Estimates for ideal, clean interfaces

We ran ML-predicted r²SCAN+rVV10 on Pbcn Mo2C(101) on P63/mmc Hf2S(0001) and found that its ideal work of separation is 5.01 J m-2.
When BaNbO₃(111) deposited on MnF₂(101) is calculated with ML-predicted r²SCAN+rVV10 (remark: this method failed a lab check: work of separation), the ideal work of separation is 2.03 J m-2.
We ran ML-predicted r²SCAN+rVV10 on Ti₂AlN(0001) deposited on Pt₂Si(112) and found that its ideal work of separation is 4.66 J m-2.
We ran ML-predicted r²SCAN+rVV10 on Li(100) deposited on monoclinic MoO₂(010) and found that its ideal work of separation is 2.15 J m-2.
We ran ML-predicted r²SCAN+rVV10 on Ni₃Si(100) deposited on Hf₃Te₂(001) and found that its ideal work of separation is 1.76 J m-2.
We ran ML-predicted r²SCAN+rVV10 on LuIr₂(110) deposited on Cr₂AlC(0001) and found that its ideal work of separation is 4.71 J m-2.
We ran ML-predicted r²SCAN+rVV10 on Mg(10-10) deposited on Mo₃B₂(100) and found that its ideal work of separation is 2.74 J m-2.
We ran ML-predicted r²SCAN+rVV10 on ZrRh₃(100) deposited on HfIr₃(111) and found that its ideal work of separation is 4.85 J m-2.
We ran ML-predicted r²SCAN+rVV10 on P4/mbm V3B2(110) on F-43m LiAlSi(110) (remark: this method failed a lab check: work of separation) and found that its ideal work of separation is 3.43 J m-2.
When I4/mcm Pt3Ge(101) on Fm-3m NiSi2(110) is calculated with ML-predicted r²SCAN+rVV10, the ideal work of separation is 3.07 J m-2.
We ran ML-predicted r²SCAN+rVV10 on Bi₂O₂Se(101) deposited on K₂O(111) and found that its ideal work of separation is 0.89 J m-2.
When FePd(001) deposited on Bi₂O₂Se(112) is calculated with ML-predicted r²SCAN+rVV10 (remark: this method failed a lab check: work of separation), the ideal work of separation is 2.21 J m-2.
We ran ML-predicted r²SCAN+rVV10 on Hf₂S(0001) deposited on Zr₃Te(100) and found that its ideal work of separation is 2.98 J m-2.
We ran ML-predicted r²SCAN+rVV10 on Ta(110) deposited on Hf₂Ge(211) and found that its ideal work of separation is 4.4 J m-2.
We ran ML-predicted r²SCAN+rVV10 on Pm-3m NbIr3(110) on I4/mmm Sr2ZnN2(001) (remark: this method failed a lab check: work of separation) and found that its ideal work of separation is 2.85 J m-2.
We ran ML-predicted r²SCAN+rVV10 on Sc₅Si₃(0001) deposited on Zr₃AlN(001) and found that its ideal work of separation is 2.68 J m-2.
When I4/mmm HfH2(101) on I-42d CuGaS2(110) is calculated with ML-predicted r²SCAN+rVV10 (remark: this method failed a lab check: work of separation), the ideal work of separation is 1.54 J m-2.
We ran ML-predicted r²SCAN+rVV10 on PaAs₂(001) deposited on Pt₂Si₃(0001) and found that its ideal work of separation is 1.6 J m-2.
When ZrSiS(001) deposited on ErAs(100) is calculated with ML-predicted r²SCAN+rVV10, the ideal work of separation is 0.71 J m-2.
When Re(0001) deposited on Pd₇Se₂(10-1) is calculated with ML-predicted r²SCAN+rVV10, the ideal work of separation is 3.53 J m-2.
We ran ML-predicted r²SCAN+rVV10 on I4/mmm Ca4Bi2O(001) on P42/mnm ZnF2(100) and found that its ideal work of separation is 1.06 J m-2.
When Nb(110) deposited on RuGa₂(001) is calculated with ML-predicted r²SCAN+rVV10 (remark: this method failed a lab check: work of separation), the ideal work of separation is 4.17 J m-2.
We ran ML-predicted r²SCAN+rVV10 on Fm-3m Co2FeAl(100) on Fd-3m SrPd2(100) and found that its ideal work of separation is 3.09 J m-2.
When Ra(110) deposited on TbHg(111) is calculated with ML-predicted r²SCAN+rVV10, the ideal work of separation is 1.26 J m-2.
When ScAs(100) deposited on PbClF(001) is calculated with ML-predicted r²SCAN+rVV10 (remark: this method failed a lab check: work of separation), the ideal work of separation is 0.31 J m-2.
We ran ML-predicted r²SCAN+rVV10 on YZn(111) deposited on GaSb(110) (remark: this method failed a lab check: work of separation) and found that its ideal work of separation is 2.03 J m-2.
We ran ML-predicted r²SCAN+rVV10 on Ni₃N(10-11) deposited on cubic PbTiO₃(100) (remark: this method failed a lab check: work of separation) and found that its ideal work of separation is 2.34 J m-2.
We ran ML-predicted r²SCAN+rVV10 on Ti₃AlC(100) deposited on In(101) and found that its ideal work of separation is 2.21 J m-2.
We ran ML-predicted r²SCAN+rVV10 on P42/mnm MgSb2O6(001) on Cmcm InI(010) and found that its ideal work of separation is 1.56 J m-2.
We ran ML-predicted r²SCAN+rVV10 on SrSn(111) deposited on NaInS₂(10-14) (remark: this method failed a lab check: work of separation) and found that its ideal work of separation is 0.69 J m-2.
We ran ML-predicted r²SCAN+rVV10 on Cr₃C₂(001) deposited on Ru₂B₃(10-10) and found that its ideal work of separation is 5.19 J m-2.
When Fd-3m YRh2(100) on I4/mmm MoSi2(110) is calculated with ML-predicted r²SCAN+rVV10, the ideal work of separation is 3.6 J m-2.